Surrogate-model predictions

Calculations on a nearest-neighbor pair of a Li interstitial and an extra, interstitial Li atom in zinc-blende GaAs with ML-estimated HSE06 yield a pair binding energy for a Fermi level at mid-gap of -0.3 eV.
Calculations on Co at an interstitial site as a nearest neighbour of Zn on the Sc sublattice in bixbyite Sc2O3 with ML-HSE06 yield a binding energy of the +1 complex of 1.25 eV.
With ML-estimated HSE06, we obtain for the Be_Hf-F_i complex in monoclinic HfO2 a binding energy of the pair in charge state -1 of 1.98 eV.
Calculations on a nearest-neighbor pair of Mo at a Ga site and Ca in place of one Ga atom in monoclinic Ga2O3 with ML-predicted HSE06 yield a neutral complex dissociation energy of 2.9 eV.
Calculations on the nearest-neighbour configuration of substitutional Sn on the C site and one Te atom in place of a host C atom in 3C-SiC (F-43m) with ML-predicted HSE06 yield a binding energy (positive if they attract) (Fermi level at the valence band's top) of -1.13 eV.
Calculations on a single Mg atom replacing Mo with one F atom in place of a host S atom as its nearest neighbour in 2H-MoS2 (P63/mmc) with ML-HSE06 yield a binding energy for F_S(+1) + Mg_Mo(-2) → F_S–Mg_Mo(-1) of 2.14 eV.
With ML-estimated HSE06, we obtain for Hf on Si's site next to interstitial Li in β-Si3N4 a pair binding energy (Hf_Si(0) + Li_i(-1) → Hf_Si–Li_i(-1)) of 1.65 eV.
Calculations on Y on the Ga sublattice next to a vacancy on the Ga sublattice in wurtzite GaN with ML-HSE06 yield a complex binding energy, Y_Ga(0) + v_Ga(-3) → Y_Ga–v_Ga(-3) of 0.57 eV.
With ML-HSE06, we obtain for an As_Mg substitution next to Li on the Mg site in MgO (Fm-3m) an energy lowering upon pairing, As_Mg(+3) + Li_Mg(-1) → As_Mg–Li_Mg(+2) of 1.45 eV.
With ML-estimated HSE06, we obtain for a complex of N substituting for Te and a Mn atom at an interstitial site in ZnTe (F-43m) an equilibrium binding energy at the valence band's top of 1.32 eV.
With ML-HSE06, we obtain for the Fe_i-O_i pair in bixbyite In2O3 a binding energy (positive if they attract) (Fermi level at mid-gap) of 0.6 eV.
With ML-predicted HSE06, we obtain for silver replacing a silicon atom paired with sulfur substituting for silicon in Si-I a pair binding energy for a Fermi level at mid-gap of 2.09 eV.
Calculations on a B atom occupying a Sn site next to interstitial Mn in rutile SnO2 (P42/mnm) with ML-estimated HSE06 yield a pair binding energy (B_Sn(-1) + Mn_i(+2) → B_Sn–Mn_i(+1)) of 2.36 eV.
Calculations on Li on Al's site next to Sb on Al's site in sapphire (Al2O3) with estimated HSE06 yield a binding energy of the pair in charge state -2 of 0.33 eV.
With ML-predicted HSE06, we obtain for the C_As-Se_As complex in zinc-blende AlAs a neutral-state association energy of 2.47 eV.
Calculations on W replacing a Ga atom paired with W in place of one In atom in crystalline InGaZnO4, with Ga and Zn ordered in rows with ML-estimated HSE06 yield a stabilization energy of the pair in W_Ga(+1) + W_In(+1) → W_Ga–W_In(+2) of -0.17 eV.
Calculations on the Hf_Zn-N_O pair in wurtzite ZnO with surrogate HSE06 yield a pair binding energy (Hf_Zn(+2) + N_O(-1) → Hf_Zn–N_O(+1)) of 1.45 eV.
With ML-predicted HSE06, we obtain for one Al atom in place of a host In atom next to a single N atom replacing As in CuAu-I ordered InGaAs2 (an ordered alloy) a complex binding energy, Al_In(0) + N_As(0) → Al_In–N_As(0) of -0.03 eV.
Calculations on the nearest-neighbour pair of a single Na interstitial and an empty O lattice site in zircon-type HfSiO4 with ML-HSE06 yield a binding energy (positive if they attract) (v_O(0) + Na_i(+1) → v_O–Na_i(+1)) of 0.88 eV.
Calculations on Sc at a site normally held by La as a nearest neighbour of the Si-on-Al substitution in rhombohedral LaAlO3 with ML-estimated HSE06 yield a charge-neutral pair binding energy of 0.07 eV.
With estimated HSE06, we obtain for substitutional N on the Ge site directly beside interstitial Fe in germanium a binding energy (positive if they attract) (N_Ge(-1) + Fe_i(+1) → N_Ge–Fe_i(0)) of 1.4 eV.
Calculations on a complex of Co at an interstitial site and substitutional Ti on the B site at nearest-neighbour separation in hexagonal BN with estimated HSE06 yield a binding energy associated with Ti_B(0) + Co_i(0) → Ti_B–Co_i(0) of 2.27 eV.
Calculations on Mo substituting for Cu in the first coordination shell of Y substituting for Cu in cuprite Cu2O with ML-estimated HSE06 yield a fixed-charge binding energy (q = 0) of 0.32 eV.
With surrogate HSE06, we obtain for a single Ba atom replacing La immediately neighbouring the Ge_La substitutional defect in hexagonal La2O3 a reaction energy gain for Ba_La(+1) + Ge_La(+1) → Ba_La–Ge_La(+2) of 0.75 eV.
Calculations on a complex of boron replacing a gallium atom and tellurium on the phosphorus site in zinc-blende GaP with ML-HSE06 yield a binding energy (positive if they attract) (between neutral defects) of 0.24 eV.
Calculations on a Cd atom occupying a Si site beside Al at a Si site in orthorhombic Si2N2O with estimated HSE06 yield a stabilization energy of the pair in Al_Si(0) + Cd_Si(0) → Al_Si–Cd_Si(0) of 0.71 eV.
Calculations on the O interstitial paired with a single Br atom replacing O at nearest-neighbour distance in α-quartz SiO2 with surrogate HSE06 yield a binding energy, neutral complex from neutral partners of 4.15 eV.
With estimated HSE06, we obtain for the Mn_Zr substitutional defect directly beside the Ti-on-Zr substitution in monoclinic ZrO2 (P21/c) a reaction energy gain for Mn_Zr(-2) + Ti_Zr(0) → Mn_Zr–Ti_Zr(-2) of 0.19 eV.
Calculations on vanadium on the germanium site paired with carbon on the silicon site in zinc-blende Si₀.₅Ge₀.₅ (F4̄3m, no. 216) (ordered alloy phase) with ML-predicted HSE yield a binding energy (positive = bound) for (C(Si)–vanadium(Ge))[-1] formed from C(Si)[0] + vanadium(Ge)[-1] of 0.34 eV.
Calculations on interstitial C next to interstitial Mn in wurtzite AlN with ML-estimated HSE06 yield a binding energy for C_i(+1) + Mn_i(+2) → C_i–Mn_i(+3) of 0.25 eV.
With ML-estimated HSE06, we obtain for a nearest-neighbor pair of tungsten replacing a zirconium atom and a tantalum atom occupying a hafnium site in HfZrO4 (Pc) (an ordered alloy) a neutral complex dissociation energy of 0.28 eV.
Calculations on a nearest-neighbor pair of a H_i interstitial and a Sr atom occupying a C site in diamond with ML-estimated HSE06 yield an association energy for Sr_C(0) + H_i(+1) → Sr_C–H_i(+1) of 3.61 eV.